Formula	Space group	Case	Functional	Remark	Result
amorphous Ge14Si11Te50Se25	-	-	ML-DFT-HSE06	a learned potential made the glass	estimated gap without tail states 1.61 eV
Ag<sub>3</sub>NiY<sub>4</sub>	P4/mmm	-	ML-DFT-r2SCAN	-	energy of formation -0.30 eV per atom
AsNaPtSSe	P2<sub>1</sub>	-	ML-rev-vdW-DF2	-	energy of formation -0.57 eV per atom
ZnTe (001) with an AuCu<sub>3</sub> overlayer	-	-	ML-DFT-r2SCAN	-	interface energy 0.96 J/m²
Ba<sub>2</sub>InO<sub>6</sub>Pa	R-3m	-	ML-DFT-HSE06	-	estimated band gap 5.09 eV
SrC<sub>2</sub>N<sub>4</sub>H<sub>2</sub>	C2/c	neutral N vacancy defect, in the nitrogen-rich limit	ML-DFT-r2SCAN	-	defect formation energy 2.21 eV
Sb	R-3m	dilute solid solution of tin	ML-r2SCAN+rVV10	-	heat of solution from its element 0.05 eV
Nb3TcS6 homobilayer	-	-	ML-r2SCAN+rVV10	this method failed a lab check	work of separation 0.381 J/m²
Li3La5V2Si10	C2	-	ML-DFT-HSE06	-	estimated band gap 0.00 eV
LaNO<sub>4</sub>	P6<sub>1</sub>	-	ML-DFT-HSE06	-	estimated band gap 4.06 eV
CsIn2Al2P3Te2	P-4m2	neutral Te vacancy, Te-rich	ML-r2SCAN+rVV10	-	defect formation energy 1.96 eV
K<sub>2</sub>MgO<sub>2</sub>	P2<sub>1</sub>/c	-	ML-r2SCAN+U and HSE06	-	electronic permittivity 2.66